At the ML model of an optimally tuned hybrid with spin-orbit coupling level, Cr15Ta16WO88 (R3m) shows a predicted VBM–CBM gap of 3.80 eV. At the ML-HSE06 hybrid DFT level, Sm3ZnO (Cmcm, #63) (remark: 4f levels left out) shows a predicted VBM–CBM gap of 0.00 eV. At the ML-DD-r²SCANH with spin-orbit coupling level, BeAl4S7 (Cc, #9) shows a predicted VBM–CBM gap of 4.78 eV. According to an ML model of an optimally tuned hybrid with spin-orbit coupling, KBeSb (P6_3/mmc, #194) has a predicted VBM–CBM gap of 1.76 eV. According to ML-HSE06 hybrid DFT, Ca2Cu7O9 (P2/m) has a predicted VBM–CBM gap of 2.81 eV. According to ML-DD-r²SCANH with spin-orbit coupling, Mg3BeSn3O10 (Pmc21) has a predicted VBM–CBM gap of 5.60 eV. According to ML-HSE06 hybrid DFT, K2TlSc3F12 (R-3m, #166) has a predicted VBM–CBM gap of 6.47 eV. At the ML-HSE06 hybrid DFT level, La6GeAs5 (C2/m) shows a predicted VBM–CBM gap of 0.00 eV. At the ML-HSE06 hybrid DFT level, CsRb2CdBr5 (I4/mcm) shows a predicted VBM–CBM gap of 4.14 eV. According to ML-HSE06 hybrid DFT, GdCAsN4 (I-4, #82) has a predicted VBM–CBM gap of 4.24 eV. At the ML-HSE06 hybrid DFT level, GdTm3Fe4O12 (Pm, #6) (remark: 4f levels left out) shows a predicted VBM–CBM gap of 3.68 eV. According to ML-HSE06 hybrid DFT, RbTl2CuBr5 (I4cm, #108) has a predicted VBM–CBM gap of 0.95 eV. At the ML-HSE06 hybrid DFT level, C9H11NO5S (P2_1, #4) shows a predicted VBM–CBM gap of 5.10 eV. At the ML-HSE06 hybrid DFT level, Li4Ti9O20 (C2, #5) shows a predicted VBM–CBM gap of 4.43 eV. At the ML-HSE06 hybrid DFT level, LaCrB4 (Pbam) shows a predicted VBM–CBM gap of 0.11 eV. At the ML-HSE06 hybrid DFT level, Cs16K4SrU3W7O41 (I-4, #82) shows a predicted VBM–CBM gap of 3.49 eV. At the ML-HSE06 hybrid DFT level, RaMgI4 (I41/a) shows a predicted VBM–CBM gap of 4.56 eV. According to ML-HSE06 hybrid DFT, MoCrO2 (R-3m) has a predicted VBM–CBM gap of 0.00 eV. At the ML-HSE06 hybrid DFT level, IrSe2 (P2_1/c, #14) shows a predicted VBM–CBM gap of 0.95 eV. At the ML-HSE06 hybrid DFT level, Ta2NiSe4S2 (C2/m, #12) shows a predicted VBM–CBM gap of 0.00 eV. According to ML-HSE06 hybrid DFT, Bi3ScTa12O36 (Pm, #6) has a predicted VBM–CBM gap of 4.17 eV. According to ML-HSE06 hybrid DFT, TiCo2Ag2GeTe4S4 (Cmmm, #65) has a predicted VBM–CBM gap of 0.00 eV. At the ML-HSE06 hybrid DFT level, Rb2CeLi2Se4 (C2/m) shows a predicted VBM–CBM gap of 1.86 eV. According to ML-HSE06 hybrid DFT, EuReAs5 (P2_1/m, #11) has a predicted VBM–CBM gap of 0.00 eV. According to ML-HSE06 hybrid DFT, Pr3NiTe (P2_1/m, #11) (remark: 4f levels left out) has a predicted VBM–CBM gap of 0.00 eV. At the ML-HSE06 hybrid DFT level, Lu2Zn2O5 (I-42d) shows a predicted VBM–CBM gap of 3.56 eV. At the ML-HSE06 hybrid DFT level, Li3U2Hg3Br12 (P-1) shows a predicted VBM–CBM gap of 1.31 eV. At the ML-HSE06 hybrid DFT level, Al4TiO8 (C2/m) shows a predicted VBM–CBM gap of 3.99 eV. At the ML-HSE06 hybrid DFT level, BaMn2Am2S7 (I4/mmm, #139) shows a predicted VBM–CBM gap of 0.00 eV. According to ML-HSE06 hybrid DFT, Y6Se2TeS3 (C2/m, #12) has a predicted VBM–CBM gap of 0.00 eV. At the ML-HSE06 hybrid DFT level, SrB6O4N4 (C2/c, #15) shows a predicted VBM–CBM gap of 5.93 eV. At the ML-HSE06 with spin-orbit coupling level, Mg2PoS (R-3m) shows a predicted VBM–CBM gap of 0.30 eV.